Approximate values from a learned model for possibly hypothetical materials.

When a-Ba0.69Hf0.31O1.31 is calculated with ML-r2SCAN (remark: a learned potential made the glass), the static dielectric constant ε0 is 16.

When a-In0.5Sn0.27Ti0.16Ge0.07O1.75 is calculated with ML-r2SCAN (remark: a learned potential made the glass), the static dielectric constant ε0 is 17.

When amorphous silicon zirconium oxynitride (Zr/(Si+Zr) = 0.2, N/(N+O) = 0.14) is calculated with ML-r2SCAN (remark: a learned potential made the glass), the static dielectric constant ε0 is 6.4.

We ran ML-r2SCAN on amorphous hafnium silicon oxynitride (Si/(Hf+Si) = 0.29, N/(N+O) = 0.37) (remark: a learned potential made the glass) and found that its static dielectric constant ε0 is 17.